Values estimated by a neural network for known or invented materials.

We ran ML-r²SCAN on CaIrSn2 (P2_1/m, monoclinic) and found that its electronic density of states at the Fermi level N(EF) is 0.36 per eV per atom. We ran ML-r2SCAN+U on Ca2EuN2 (C2/m, monoclinic) and found that its electronic density of states at the Fermi level N(EF) is 0.15 per eV per atom. When SrHfRu2Al2 (P4mm, tetragonal) is calculated with ML-r²SCAN, the electronic density of states at the Fermi level N(EF) is 0.46 per eV per atom. When Ti2MnRh3 (Cmmm) is calculated with ML-r²SCAN, the electronic density of states at the Fermi level N(EF) is 0.6 per eV per atom. We ran ML-r²SCAN on Be2SiAg10Pd2 (P-62m, hexagonal) and found that its electronic density of states at the Fermi level N(EF) is 0.28 per eV per atom. When Ag7ZrO12 (R-3) is calculated with ML-r²SCAN, the electronic density of states at the Fermi level N(EF) is 0.36 per eV per atom. When Os2IrZn (P1, triclinic) is calculated with ML-r²SCAN, the electronic density of states at the Fermi level N(EF) is 0.42 per eV per atom. When Nb4Fe5Co2Si2Ge (P4/mcc, tetragonal) is calculated with ML-r²SCAN, the electronic density of states at the Fermi level N(EF) is 0.47 per eV per atom.